Values estimated by a neural network for real and hypothetical materials (not calculations)

Calculations on scandium borate in Pnma with ML-HSE06 yield a low-frequency dielectric constant of 13.
Calculations on Ba3 Ge3 Se1 Sn1 in Pnma with ML-r2SCAN+rVV10 yield a low-frequency dielectric constant of 17.
Calculations on VOF in P21/c with ML-r2SCAN+U and HSE06 yield a low-frequency dielectric constant of 10.
With ML-r2SCAN and r2SCAN+rVV10, we obtain for Cl1 I2 Pb1 Tl1 in Cmcm a low-frequency dielectric constant of 24.
Calculations on Al9Tl9As2O32 in P21 with ML-r2SCAN and HSE06 yield a low-frequency dielectric constant of 15.
With ML-r2SCAN+rVV10, we obtain for S7 Sb8 Se1 Te4 in R3m a low-frequency dielectric constant of 158.
With ML-r2SCAN and r2SCAN+rVV10, we obtain for Al8Tl12As5P15 in C2 a low-frequency dielectric constant of 18.
With ML-HSEsol, we obtain for Ag1 Al3 As2 Se2 in P-4m2 a low-frequency dielectric constant of 9.